Estimates, from a fitted model

Table. ML-estimated formation enthalpy [eV/atom].
CeF5Rb (P21/c), -3.72
Br4Te, -0.39
I9Nd7S6, -2.05
CCl8Mo2, -0.90
Si0.95Se0.8S0.2, -0.42
CoS3Sc, -1.31
Bi3In, -0.05
GdH7Mg2, -0.42
Ba2Cl10CrY, -2.40
Ta2W (Immm), -0.07
Si2CeS7Hg, -1.11
N17Si4 (F-43m), 0.05
Ni4Ta3, -0.27
F17Ga3Pd2, -2.18
Ge0.95Se0.9S0.1, -0.28
Sr5Zn3, -0.15